# Neural-network predictions for materials that may not exist

- Tl3Pd12Ag (P4/mmm): ML-r²SCAN total solar absorptance of an opaque surface 34 %